Estimates from a network trained on simulations:

## triclinic RuNiBa₂Te₆ (P-1, no. 2)
ML-r2SCAN meta-GGA results
rms Fermi velocity: 2.9 ×10⁵ m/s

## orthorhombic TiMgO₃ (P2₁2₁2₁, no. 19)
ML-HSE06 hybrid DFT results
reflectance below the gap: 0.12

## triclinic ZnAl₈Si₂ (P-1, no. 2)
ML-r2SCAN meta-GGA results
interband ε2 (1 eV): 58

## Mg2PtTe6 (C2/m)
ML-r²SCAN+rVV10 results
elastic constant (C12): 25 GPa

## cubic Pt₄ScCa (F-43m, no. 216)
ML-r2SCAN meta-GGA results
interband ε2 (3 eV): 13

## tetragonal CuInTe₂(110) with a tetragonal VNi₃(101) overlayer
ML-r²SCAN+rVV10 results
interface dipole: 0.1 eV

## Ba2La4Ge2P8W3N5 (I-4)
ML-r2SCAN meta-GGA results
hydrostatic bulk modulus: 80 GPa

## monoclinic NaP₂O₆As (C2/c, no. 15)
ML-r²SCAN shifted to the HSE06 gap results
refractive index at long wavelengths: 1.7